Approximate values: calculated results with some random noise added.

Note that the approximate DFT (r2SCAN) work of separation W_sep without relaxation for the interface between crystalline Ti₃MoN₄ and HfO₂, with 2 O/nm² at the interface (remark: a learned potential made the glass) is about 3.19 J m⁻².
The segregation energy per point defect for a Σ27(115) grain boundary in Ir with P at interstitial site 1, according to approximate r²SCAN (VASP, on a learned potential's structure, coarse mesh), is -3.38 eV.
Approximate DFT (r2SCAN) 3D migration barrier for diffusion of interstitial Hf in zinc telluride (ZnTe) (+1 charge state, unpaired electrons: 3) (remark: The search reached its limit of time before it had tried every likely hop, so a lower path is likelier than usual; If the spin changes on the way, to 1 unpaired electrons, the barrier in r2SCAN could be as low as 0.99 eV): about 1.38 eV.
Q: What is the approximate hybrid DFT (HSE06) transition level ε(0/-1) measured from the VBM for a nearest-neighbor F(O)–Sc(Mg) pair in magnesium oxide (MgO) (remark: at or just beyond a band edge in HSE06)? A: 7.1 eV.
